Machine-learning estimates, not calculations

compound & space group & case & functional & remark & result \\
\hline
La2O3 & P-3m1 & C on interstitial sites with charge 0, hexagonal & estimated HSE06 & - & diffusion barrier 1.72 eV \\
bixbyite In2O3 & Ia-3 & nearest-neighbor pair of Si at an O site and Be at an In site & ML-estimated HSE06 & shallow levels aren't counted & energy of the +3/+1 transition above the valence band top 2.33 eV \\